Machine-learning estimates, not calculations

ML-r2SCAN+rVV10 gives orthorhombic Ru5Si3(100) deposited on trigonal CaO2H2(0001) (remark: this method failed a lab check: work of separation) an interface separation energy of 0.72 J/m2. ML-r2SCAN+rVV10 predicts that P42/mnm MgH2(100) on Pnma ThSe2(101) has an interface separation energy of 0.74 J/m2. ML-r2SCAN+rVV10 predicts that cubic YIr2(111) deposited on orthorhombic AuSn4(010) has an interface separation energy of 3.13 J/m2. ML-r2SCAN+rVV10 gives orthorhombic Ni3B(001) deposited on SiC(110) (F-43m) (remark: this method failed a lab check: work of separation) an interface separation energy of 3.79 J/m2. ML-r2SCAN+rVV10 predicts that Pm-3m YB6(111) on P63/mmc Mg(0001) has an interface separation energy of 1.17 J/m2. ML-r2SCAN+rVV10 predicts that BiOCl(001) with a Tl(0001) overlayer (remark: this method failed a lab check: a work of adhesion's change between two substrates) has a work of interfacial separation per unit area of 0.42 J/m2. ML-r2SCAN+rVV10 gives Fm-3m Ac(110) on Pm-3m Pd3Sn(111) an interface separation energy of 2.47 J/m2. ML-r2SCAN+rVV10 gives cubic YPt3(110) deposited on orthorhombic Nb2B3(010) an interface separation energy of 4.75 J/m2. ML-r2SCAN+rVV10 predicts that orthorhombic TiSi(110) deposited on L12 ThRh3(110) has an interface separation energy of 4.8 J/m2. ML-r2SCAN+rVV10 gives hexagonal PtSb(10-10) deposited on hexagonal ZrNi3(10-10) an interface separation energy of 3.24 J/m2. ML-r2SCAN+rVV10 predicts that orthorhombic RuB2(100) deposited on orthorhombic Ag2BaSnS4(010) (remark: this method failed a lab check: work of separation) has an interface separation energy of 1.51 J/m2. ML-r2SCAN+rVV10 gives α-Al(110) deposited on cubic TiNiSn(110) (remark: this method failed a lab check: work of separation) an interface separation energy of 2.79 J/m2. ML-r2SCAN+rVV10 predicts that P6422 TaSi2(0001) on Fm-3m Pd(100) has an interface separation energy of 4.68 J/m2. ML-r2SCAN+rVV10 gives cubic CdSe(110) deposited on cubic GaP(110) an interface separation energy of 0.5 J/m2. ML-r2SCAN+rVV10 gives L12 VIr3(100) deposited on cubic ZrRu(111) an interface separation energy of 5.37 J/m2. ML-r2SCAN+rVV10 predicts that Ta-terminated tungsten carbide-structured TaN(10−11) with a Ca(001) overlayer (remark: this method has passed no lab check, and failed one on pairs that react) has a work of interfacial separation per unit area of 2.38 J/m2. ML-r2SCAN+rVV10 predicts that rhombohedral Ti8C5(0001) deposited on orthorhombic BaI2(001) (remark: this method failed a lab check: work of separation) has an interface separation energy of 1.11 J/m2. ML-r2SCAN+rVV10 predicts that cubic YZn(110) deposited on antiperovskite Ti3AlC(100) has an interface separation energy of 2.66 J/m2. ML-r2SCAN+rVV10 gives cubic Sc3InN(110) deposited on trigonal Co2AlSi2(01-11) an interface separation energy of 2.35 J/m2. ML-r2SCAN+rVV10 predicts that rhombohedral KPrTe2(0001) deposited on cubic Ge(111) has an interface separation energy of 0.32 J/m2. ML-r2SCAN+rVV10 predicts that Pb(111) on Sb2O3(100) (valentinite structure) (remark: this method failed a lab check: a work of adhesion's change between two substrates) has a work of interfacial separation per unit area of 0.21 J/m2. ML-r2SCAN+rVV10 predicts that I4/mmm ZrAl3(001) on Cmcm Sr3Sn2O7(100) (remark: this method failed a lab check: work of separation) has an interface separation energy of 1.62 J/m2. ML-r2SCAN+rVV10 gives cubic TiN(100) deposited on tetragonal PrOI(001) (remark: this method failed a lab check: work of separation) an interface separation energy of 0.38 J/m2. ML-r2SCAN+rVV10 predicts that Fm-3m BaF2(110) on Fm-3m CsH(110) has an interface separation energy of 0.67 J/m2. ML-r2SCAN+rVV10 gives orthorhombic Ir2Si(010) deposited on cubic NbN(100) an interface separation energy of 3.11 J/m2. ML-r2SCAN+rVV10 gives tetragonal AlInP2(112) [zincblende (110)] deposited on cubic SrF2(110) an interface separation energy of 1.03 J/m2. ML-r2SCAN+rVV10 gives CdF2(111) with a Ta(110) overlayer (remark: this method failed a lab check: a work of adhesion's change between two substrates) a work of interfacial separation per unit area of 2.04 J/m2. ML-r2SCAN+rVV10 gives L10 NbIr(110) deposited on hexagonal VB2(10-11) an interface separation energy of 4.61 J/m2. ML-r2SCAN+rVV10 gives NaCl-type ThSe(100) deposited on C15 MgCu2(110) an interface separation energy of 1.82 J/m2. ML-r2SCAN+rVV10 gives rock-salt TbAs(100) deposited on defect chalcopyrite ZnAl2Te4(100) (remark: this method failed a lab check: work of separation) an interface separation energy of 0.33 J/m2. ML-r2SCAN+rVV10 gives CsCl-type PrCd(111) deposited on cubic YMg(100) an interface separation energy of 1.96 J/m2. ML-r2SCAN+rVV10 predicts that trigonal Ge2As2Te5(0001) deposited on cubic ZrO2(110) has an interface separation energy of 0.5 J/m2.